Estimates, from a fitted model

Columns: ML-estimated energy gap [eV]; ML-estimated linear thermal expansion coefficient [10⁻⁶/K]
PdHf<sub>3</sub>Rb<sub>8</sub>I<sub>24</sub>: 1.64 36.1
ZnMg<sub>5</sub>Si<sub>3</sub>Sb<sub>2</sub>P<sub>6</sub>: 1.51 5.9
BiKTe<sub>2</sub>: 0.58 22.7
Cd<sub>1.6</sub>Zn<sub>0.4</sub>GaAgS<sub>4</sub>: 2.35 5.5
B<sub>50</sub>Mg<sub>3</sub>Si<sub>8</sub>: 2.28 4.5
ZrCd3S2Cl6: 3.35 19.4
BaSbS<sub>2</sub>F: 2.35 17.0
V<sub>0.96</sub>Sr<sub>0.04</sub>I<sub>3</sub>: 1.11 25.3